Predictions of a model fitted to DFT for possibly hypothetical materials (not simulated directly)

With ML-r²SCAN+rVV10 with HSE06 band edges, we obtain for single-layer TiS₃ supported on Sn(100) (remark: this method failed a lab check) an n-SBH of 0.2 eV.
With ML-r²SCAN+rVV10 with HSE06 band edges, we obtain for single-layer MoSe₂ supported on Fe(110) (remark: this method failed a lab check) an n-SBH of 0.8 eV.
With ML-r²SCAN+rVV10 with HSE06 band edges, we obtain for monolayer GaS on As(0001) (remark: this method failed a lab check) an n-SBH of 0.8 eV.
Calculations on single-layer PtSe₂ supported on ZrSiTe with ML-r²SCAN+rVV10 with HSE06 band edges (remark: this method failed a lab check) yield an n-SBH of 0.9 eV.
With ML-r²SCAN+rVV10 with HSE06 band edges, we obtain for single-layer BiOCl supported on Hf(0001) (remark: this method failed a lab check) an n-SBH of 0.3 eV.
Calculations on single-layer BiOI supported on Ag(100) with ML-r²SCAN+rVV10 with HSE06 band edges (remark: this method failed a lab check) yield an n-SBH of -0.6 eV.
Calculations on single-layer WSi₂N₄ supported on Ru(112̄0) with ML-r²SCAN+rVV10 with HSE06 band edges (remark: this method failed a lab check) yield an n-SBH of 0.6 eV.
With ML-r²SCAN+rVV10 with HSE06 band edges, we obtain for single-layer PdS₂ supported on Ir(100) (remark: this method failed a lab check) an n-SBH of 0.7 eV.
Calculations on single-layer GeS supported on AuIn₂(111) with ML-r²SCAN+rVV10 with HSE06 band edges (remark: this method failed a lab check) yield an n-SBH of 0.9 eV.
With ML-r²SCAN+rVV10 with HSE06 band edges, we obtain for single-layer α-In₂Se₃ (tetrahedral In down) supported on Y(101̄0) (remark: this method failed a lab check) an n-SBH of 0.4 eV.
Calculations on monolayer Bi2Te3 on Sc(0001) with ML-r²SCAN+rVV10 with HSE06 band edges (remark: this method failed a lab check) yield an n-SBH of -0.7 eV.
Calculations on monolayer GaSe on CoSi2(110) with ML-r²SCAN+rVV10 with HSE06 band edges (remark: this method failed a lab check) yield an n-SBH of 1.0 eV.